Estimates for ideal, clean interfaces

Formula, Method, Remark, Work of separation [J/m²]
RuAl (110) bonded to CaWO4 (001), surrogate r2SCAN+rVV10, this method failed a lab check: a work of adhesion's change between two substrates, 0.87
P42/mnm IrO2(101) on Pnma PdGe(111), surrogate r2SCAN+rVV10, -, 2.28